Rough figures, taken from calculations and perturbed at random

* zircon-type HfO4Si, aluminum replacing silicon: approximate HSE transition level above valence band (+1/0) 0.5 eV
* monoclinic O2Zr [P21/c], gallium replacing zirconium: approximate HSE (remark: the host may rearrange around Ga_Zr(+1); the host may rearrange around Ga_Zr(+2)) transition level above valence band (+2/+1) 0.11 eV
* w-AlN, pair made of a nitrogen monovacancy and boron replacing aluminum: approximate HSE (remark: B_Al–v_N(-3) can rearrange into a lower defect; B_Al–v_N can rearrange into a lower defect) transition level above valence band (-1/-3) 5.61 eV
* ferroelectric orthorhombic HfO2, pair made of tantalum replacing hafnium and nitrogen replacing oxygen: approximate HSE transition level above valence band (+1/0) 1.95 eV
* N2OSi2 [Cmc21], pair made of a silicon monovacancy and a nitrogen monovacancy: approximate HSE (remark: v_N–v_Si can rearrange into a lower defect) transition level above valence band (+1/0) 1.21 eV
* zinc-blende BN, pair made of silicon replacing boron and carbon replacing boron: approximate HSE transition level above valence band (+2/0) 3.57 eV
* HfZrO4 [Pc], Ga on Hf's site next to W on Hf's site, an ordered alloy: approximate HSE (remark: some electrons of Ga_Hf–W_Hf(-4) may be the host's own; some electrons of Ga_Hf–W_Hf(-7) may be the host's own; Ga_Hf–W_Hf(-7) may not be converged; the host may rearrange around Ga_Hf–W_Hf(-7); a level of Ga_Hf–W_Hf may be missing) transition level above valence band (-4/-7) 5.38 eV
* α-quartz O2Si, pair made of carbon replacing oxygen and aluminum replacing silicon: approximate HSE (remark: Al_Si–C_O(+3) may not be converged) transition level above valence band (+3/+1) 2.16 eV
* 4H-CSi, pair made of fluorine in an interstitial position and magnesium replacing silicon: approximate HSE transition level above valence band (-1/-3) 2.25 eV
* zinc-blende InP [F-43m], Si on In's site next to interstitial H: approximate HSE transition level above valence band (+2/0) 1.18 eV
* diamond cubic Si [Fd-3m], pair made of interstitial silicon and a substitutional germanium dopant: approximate HSE transition level above valence band (+2/0) 0.23 eV